Approximate values from a learned model (not first-principles results).

Calculations on Zr4Te2AsP3S2 [I4mm] with ML-r2SCAN yield a shear modulus G of 58 GPa. With ML-r²SCAN+rVV10, we obtain for CuSb31O48 [P1] a shear modulus G of 21 GPa. With ML-r2SCAN, we obtain for Mn2GaCr3S8 [R-3m] a shear modulus G of 37 GPa. Calculations on AmLa4H10 [Amm2] with ML-r2SCAN yield a shear modulus G of 36 GPa. Calculations on Ca4Pd3Si [Pmm2] with ML-r²SCAN+rVV10 yield a shear modulus G of 21 GPa. With ML-r2SCAN, we obtain for TiZn8CuGe [Pm-3m] a shear modulus G of 42 GPa. With ML-r²SCAN+rVV10, we obtain for H5BNCl [Cmc21] a shear modulus G of 7 GPa. With ML-r2SCAN, we obtain for Ca4InSbPd12 [Pm] a shear modulus G of 33 GPa. Calculations on ScFe6Si5 [Immm] with ML-r2SCAN yield a shear modulus G of 150 GPa. With ML-LDA, we obtain for Y3Cu2Au [P-3m1] a shear modulus G of 38 GPa. With ML-PBEsol, we obtain for N2PO [P63/mmc] a shear modulus G of 62 GPa. With ML-r2SCAN, we obtain for Y2Ni3GaSn4 [P-4m2] a shear modulus G of 30 GPa.